monoclinic AlP2O6F (C2/c, No. 15) was studied in ML-r2SCAN shifted to the HSE06 gap, where its Abbe number equals 97. triclinic Si18H12Br2F4N2 (P-1, No. 2) was studied in ML-r2SCAN+rVV10 shifted to the HSE06 gap, where its direct absorption at 589 nm equals 0.0 per μm. Within ML-r2SCAN+rVV10 and r2SCAN, tetragonal BaGeAs2 (I-42d, No. 122) is found to have a largest longitudinal e of 0.49 C/m². Within ML-r2SCAN+rVV10 shifted to the HSE06 gap, monoclinic Mn3H7NO5 (P21/c, No. 14) is found to have a birefringence at long wavelengths of 0.039. Within ML-r2SCAN+U, monoclinic Ba3ZnSb2O9 (C2/c, No. 15) is found to have a predicted gap slope with log volume of -6.35 eV. Within ML-r2SCAN, hexagonal HfSb (P63/mmc, No. 194) is found to have a least unscreened plasma energy over polarisations of 2.65 eV. tetragonal LaPtV (I4/mmm, No. 139) was studied in ML-r2SCAN+rVV10, where its states at Fermi level equals 0.79 per eV per atom. monoclinic Li2Zn6Bi3As3O19 (P21/c, No. 14) was studied in ML-r2SCAN, where its total infrared intensity equals 18466 km/mol. O on Se's site in Ge4Se9 (Pca21) was studied in ML-HSE06 (remark: further charges may be stable), where its transition level below conduction band (0/-1) equals 0.16 eV. hexagonal Y2ZnInSiGe (P63/mmc, No. 194) was studied in ML-r2SCAN, where its wavelength (dip in reflectance) equals 447 nm. tetragonal NiPt3Sn4 (P4/mmm, No. 123) was studied in ML-r2SCAN, where its hydrostatic bulk modulus equals 140 GPa. Ba3Al4O9 (R-3) was studied in ML-r2SCAN, where its Young's modulus equals 94 GPa. LuCrO3 (R3m) was studied in ML-r2SCAN+U, where its predicted least direct gap equals 3.11 eV. Within ML-r2SCAN, monoclinic Nb3RhFe3 (C2/m, No. 12) is found to have an interband ε2 (3 eV) of 22.1. A neutral gallium vacancy (VGa) in orthorhombic Ca3Ga9Ge2 (Immm, No. 71) (Ga-rich limit) was studied in ML-r2SCAN, where its unrelaxed formation energy equals 0.59 eV. Within ML-r2SCAN+rVV10 shifted to the HSE06 gap, tetragonal Na2BaSnS4 (I-42m, No. 121) is found to have an onset of direct absorption at 1 per μm of 3.85 eV. Within ML-r2SCAN, rhombohedral BiZn2ScO6 (R3, No. 146) is found to have an electron polaron mass of 0.52 m_e. Ba2TmGaO5 (Imma) was studied in ML-r2SCAN, where its mean sound speed equals 3.29 km/s. Within ML-r2SCAN, orthorhombic Li2Mn3Co3RhGe3 (Imm2, No. 44) is found to have a magnetic moment of 1.067 μB/atom. Within ML-r2SCAN+SOC, orthorhombic Ba5Sc2Nb6O17 (Fdd2, No. 43) is found to have a conduction spin splitting coefficient α of 0.0905 eV Å. Within ML-r2SCAN, tetragonal Y2Zn3Ga8Cu8Pd2 (I4/mmm, No. 139) is found to have a width of hyperbolic range of 0.000 eV. Within ML-r2SCAN+SOC, hexagonal BaEuP2 (P-62m, No. 189) is found to have a valence spin splitting of 0.05 meV. Within ML-r2SCAN, orthorhombic LaCu2Ga5 (Immm, No. 71) is found to have an elastic constant (C33) of 148 GPa. C7H13P13O5 (P-1) was studied in ML-r2SCAN+rVV10, where its cohesive energy equals 4.26 eV/atom. Within ML-r2SCAN, rhombohedral Ba19NaTaSO21 (R-3c, No. 167) (T/K = 300) is found to have an isochoric heat capacity of 1.83 MJ/(m³ K). Within ML-r2SCAN, Tl2HfSi3O9 (P63/m) is found to have a distance to the next valence band of 0.006 eV. ScRhGa2 (Cmcm) was studied in ML-r2SCAN, where its longitudinal sound speed equals 4.82 km/s. Within ML-r2SCAN+rVV10 with HSE06 band edges, fluorine incorporated on the tellurium sublattice (FTe) in rhombohedral SiAsTe3 (R-3, No. 148) (remark: further charges may be stable) is found to have a transition level below conduction band (0/-1) of 0.49 eV. Within ML-r2SCAN, Nb4Ir2C (Fd-3m) is found to have a vibrational free energy (100 K) of 36.8 meV/atom. trigonal Sr3Pd2H9 (P-3m1, No. 164) was studied in ML-r2SCAN, where its density equals 4.75 g/cm³. orthorhombic K3PdSi4 (Pmmn, No. 59) (T/K = 300) was studied in ML-r2SCAN, where its four phonon percent of heat carrying phonons scattering equals 17.1. Within ML-r2SCAN+SOC, orthorhombic Pa2Pd3Se8 (Pbam, No. 55) is found to have a r2SCAN gap with the coupling of 0.57 eV.